Surrogate-model predictions

Within ML-estimated r2SCAN+rVV10, a film of Al<sub>3</sub>Sc(111) on ZrO<sub>2</sub>(001) (tetragonal zirconia structure) (remark: this method failed a lab check: a work of adhesion's change between two substrates) is found to have a work of separation of 1.31 J/m².